According to ML-r²SCAN with HSE06's shift, non-crystalline Al0.89P0.11O0.345N0.844 (remark: a learned potential made the glass; this method failed a lab check) has an estimated E_g (Tauc) of 4.20 eV. According to ML-r2SCAN, W2Co7Ga3 (P-62m) has a shear modulus of elasticity of 89 GPa. At the ML model of the study of a defect (r²SCAN, against HSE06's band edges) level, K on Ga's site in ZnGa3ON3 (P1) (remark: further charges may be stable) shows a formation energy of the defect with the Fermi level at mid-gap, under growth conditions that favour it of 6.35 eV. At the ML-r²SCAN+rVV10 with HSE06 band edges level, BiOCl monolayer contacted by AuAl2(111) (remark: this method failed a lab check) shows an electron injection barrier of -0.37 eV. According to ML-r²SCAN+rVV10, the (10-11) surface of BaYO2 (P63/mmc) has an E_vac − E_F of 2.73 eV. At the ML model of a dielectric-dependent hybrid with spin–orbit coupling level, the LaScO3/K0.5Ag0.5Ta0.25Sb0.75O3 heterojunction on CaSnO3(001) (remark: this method failed a lab check) shows a valence-band offset (LaScO3 minus K0.5Ag0.5Ta0.25Sb0.75O3) of -0.03 eV. At the ML-r²SCAN+rVV10 level, KHoS2(10-14) grown on Ca2Ge(001) (remark: this method failed a lab check) shows a work of separation of 0.76 J m-2. According to ML-r2SCAN, AgLaO2 (P2/m, no. 10) has a shear modulus of elasticity of 21.9 GPa. At the ML-r²SCAN+rVV10 level, C3H6K2N10F4 (P-1) shows a hole effective mass of 14.4 m_e. At the ML-r²SCAN with HSE06 band edges level, a BaSi6/ZnTe(110) Schottky junction (remark: this method failed a lab check) shows an electron injection barrier of 0.90 eV. At the ML-r²SCAN+U level, Sr4CaRe2Ni2O14 (P-1, no. 2) shows an electron effective mass m* of 2.9 m_e. At the ML-r2SCAN level, ordered K0.5Rb0.5NO2 (C2, no. 5) shows a total (electronic + ionic) dielectric constant of 5.12. At the ML-r²SCAN+rVV10 level, non-crystalline (Nb2O5)0.403(La2O3)0.277(HfO2)0.319 (remark: a learned potential made the glass) shows a per-atom formation energy of -3.36 eV/atom. According to ML-r²SCAN+rVV10 with HSE06 band edges, Zn on In's site in Bi3InSn2Se8 (C2/m) (remark: further charges may be stable) has an ε(-/0) − E_v of 0.00 eV. According to ML-r²SCAN with HSE06 band edges, Cl on O's site in Pr2Pd2O5 (P42/m) (in the growth that favours it most) (remark: further charges may be stable) has a defect formation energy with E_F halfway between the VBM and CBM of 2.45 eV. At the ML-r2SCAN level, ScAgAl (P63/mmc, no. 194) shows an E_f of -0.38 eV/atom.